According to ML-r2SCAN+rVV10, La(001) on HfSi(210) (FeB type) (remark: this method failed a lab check) has a work of separation of 2.3 J/m².
According to ML-DFT-r2SCAN, a Zn3TeO2(33-1) slab (Cc) has a surface energy of 0.5 J/m².
According to ML-r2SCAN+rVV10 with HSE06 band edges, La2Zr2O7(110) (Fd-3m) covered by AlInN2(010) (Pmc2_1) [wurtzite (10-10)] has a valence offset (film less substrate) of 1.4 eV.
According to ML-r2SCAN+rVV10 with HSE06 band edges, CaF2(110) (Fm-3m) covered by GaTe(20-1) (C2/m) has a valence offset (film less substrate) of 4.0 eV.
At the ML-PBEsol+SOC level, ScPd9Sb2 (P4/mmm) shows a phonon-limited resistivity at 300 K of 39 μΩ cm.
At the ML-DFT-r2SCAN level, YMg4Si3 (P1) shows a bulk modulus of 65 GPa.
According to ML-r2SCAN+rVV10, amorphous Zr59Mg29Ga12 oxide (remark: a learned potential made the glass) has a formation energy of -3.3 eV/atom.
According to ML-r2SCAN and r2SCAN+rVV10, Zn(NH3)2Se4 (P2_1) has a static dielectric constant of 8.
At the ML-RPBE level, a ScIrGa4(130) slab (Cmcm) shows an adsorption energy of OH by RPBE of -1.0 eV.
At the ML-r2SCAN+rVV10 with HSE06 band edges level, Ru(0001) on Ti-terminated PbTiO3(100) (tetragonal perovskite type) shows an electron barrier of 0.8 eV.
According to ML-DFT-r2SCAN, a MoPt4Si3(101) slab (I4/mcm) has a work function of 5.0 eV.
According to ML-r2SCAN with HSE06's shift, amorphous aluminum magnesium silicon oxide (Mg/(Al+Mg+Si) = 0.35, Si/(Al+Mg+Si) = 0.07) (remark: a learned potential made the glass; this method failed a lab check) has a predicted Tauc gap of 5.2 eV.
According to ML-r2SCAN+rVV10, ordered AlSb0.5P0.5 (Pna2_1) has a shear modulus of 39 GPa.
At the ML-DFT-r2SCAN level, HgBe3O4 (P2_1) shows a mean linear thermal expansion at 300 K of 7 ppm/K.
According to ML-r2SCAN+rVV10 with HSE06 band edges, monolayer GaTe on HfTe2 (remark: this method failed a lab check) has an electron barrier of 1.3 eV.
At the ML-r2SCAN+rVV10 level, Cd2SbAs2I (C2/c) shows a hole mass of 0.6 m_e.
According to ML-DFT-r2SCAN, Ba4Sb2O9 (Pm) has an electronic permittivity of 3.6.
According to ML-DFT-r2SCAN, Ba2PaGaO6 (P42/nmc) has a predicted band gap of 3.4 eV.
According to ML-DFT-r2SCAN, the (100) surface of Mg3NiBe4 (Im-3m) has a surface energy of 1.0 J/m².
According to ML-DFT-r2SCAN, Na2B12F12 (P2_1/c) has an electronic permittivity of 2.3.
According to ML-r2SCAN+rVV10 with HSE06 band edges, In(101) on SrMoO4(001) (scheelite structure) has an electron barrier of 0.8 eV.
At the ML-DFT-r2SCAN level, a Pd4AuAs(131) slab (C2/m) shows a surface energy of 1.1 J/m².
At the ML-r2SCAN+rVV10 level, Rb2GdYS4 (P-3m1) shows a predicted band gap of 2.7 eV.
At the ML-r2SCAN+rVV10 level, Pnma BeAl2O4(100) on F-43m GaAs(110) (remark: this method failed a lab check) shows a work of separation of 1.1 J/m².